Machine-learning estimates (not simulated directly)

| Formula | Space group | Theory | Incompressibility [GPa] |
|---|---|---|---|
| V<sub>2</sub>MoGe<sub>6</sub> | C222 | ML-DFT-r2SCAN | 153 |